At the ML-DFT (r2SCAN) level, monoclinic Cd2Si2Sb3P [C2] shows a shear modulus of 28.8 GPa.
According to ML-DFT (r2SCAN), tetragonal ScLiO2 [I41/amd] has an electron effective mass m* of 0.79 m₀.
According to ML-r²SCAN+rVV10, single-layer PtTe2/VS2 has a rigid work of separation of 0.34 J/m2.
At the ML-DFT (r2SCAN) level, a (001) slab of tetragonal InAl [P4/nmm] shows a ΔE_ads(OH) at the r²SCAN level of -0.01 eV.
At the ML-DD-RSH-CAM level, lanthanum substituting for calcium in orthorhombic ZnCaO2 [Pna21] (remark: further charges may be stable) shows a (+/0) donor level above the valence band of 5.51 eV.
According to ML-r²SCAN with HSE06 band edges, the hydrogen interstitial in tetragonal CuCaSF [P4/nmm] (remark: further charges may be stable) has a (0/−) acceptor level above the valence band of 1.53 eV.
At the ML-r²SCAN+rVV10 level, rhombohedral AuCs3S2 [R-3c] shows an effective mass of holes of 3.8 m₀.
According to ML-r²SCAN+rVV10, the NbTe4I homobilayer (remark: this method failed a lab check) has an ideal work of separation of 0.284 J/m2.
At the ML-HSE06 with spin–orbit coupling level, AlAs0.0625Sb0.9375/Al0.375Ga0.625Sb on GaSb(110) (remark: this method failed a lab check) shows a VBM of AlAs0.0625Sb0.9375 relative to Al0.375Ga0.625Sb of -0.32 eV.
At the ML-DFT (r2SCAN) level, Ir3Sc on amorphous ZrO2 (remark: a learned potential made the glass) shows an unrelaxed work of adhesion of 3.50 J/m2.
According to ML-DFT (r2SCAN), tetragonal Ni4Ti5P4 [I4/m] has an E_form of -1.07 eV per atom.
At the ML-DFT (r2SCAN) level, a (010) slab of monoclinic ZnRb2F4 [P21/m] shows a surface energy of 0.23 J/m2.
At the ML-DFT (r2SCAN) level, FeIr/a-ZrO2, interfacial oxygen 7 nm⁻² (remark: a learned potential made the glass; this method failed a lab check) shows a WF_eff of 5.32 eV.
At the ML-DFT (r2SCAN) level, amorphous Sn47Zn38Ge15 oxide (remark: a learned potential made the glass) shows a static dielectric constant ε0 of 13.6.
At the ML-hybrid DFT (HSE06) level, a (100) slab of monoclinic Al2K2Te3S [C2] (from the bulk band edges) shows an E_vac − E_VBM of 5.52 eV.
At the ML-r²SCAN+rVV10 level, the As2S2Se homobilayer (remark: this method failed a lab check) shows an ideal work of separation of 0.298 J/m2.